Q: What does ML-DFT (r2SCAN) give for InSr in P4/nmm, no. 129?
A: The predicted band gap with SOC is 0.00 eV.

Q: What does ML-hybrid DFT (HSE06) give for Ca5CdGaS3Te in P-1, no. 2?
A: The predicted band gap with SOC is 0.21 eV.

Q: What does ML-HSEsol give for AgRb3Cl3 in P4/mmm?
A: The predicted band gap with SOC is 0.61 eV.

Q: What does ML-DFT (r2SCAN) give for Ir3Mn3Rh2 in Immm, no. 71?
A: The predicted band gap with SOC is 0.00 eV.

Task: estimate the ML-r2SCAN+rVV10 result for CaF4Tl2 in Pbam, no. 55.
Answer: predicted band gap with SOC 3.28 eV

Q: What does ML-hybrid DFT (HSE06) give for HfHg4O12Pb3 in R-3c, no. 167?
A: The predicted band gap with SOC is 1.05 eV.

Q: What does ML-r2SCAN+U give for Ce2O7Zr2 pyrochlore?
A: The predicted band gap with SOC is 1.10 eV.

Q: What does ML-hybrid DFT (HSE06) give for CK2O3 in P21/c, no. 14?
A: The predicted band gap with SOC is 5.69 eV.